Predictions of a model fitted to DFT (not calculations):

We ran ML-r²SCAN+rVV10 on C2/m CoGe(100) on C2/c GdNbO4(010) (remark: this method failed a lab check) and found that its work of separation is 0.83 J/m².
We ran ML-DFT-HSE06 on a substitutional Au impurity at the S site in Cu<sub>3</sub>NbSe<sub>2</sub>S<sub>2</sub> [Cmm2] (remark: further charges may be stable) and found that its transition level above valence band (+1/0) is 0.60 eV.
When the CdSe/Zn<sub>0.5</sub>Hg<sub>0.5</sub>Te heterojunction, pseudomorphic on CdTe(001) is calculated with ML-HSE06 + SOC (remark: this method failed a lab check), the electron barrier from the first layer into the second is 0.20 eV.
We ran ML-r²SCAN on a learned potential's paths on B<sub>i</sub> diffusion in HfMn<sub>2</sub>Nb<sub>2</sub>B<sub>6</sub>Mo<sub>4</sub> [Cm] (path: the easiest) and found that its migration barrier is 1.59 eV.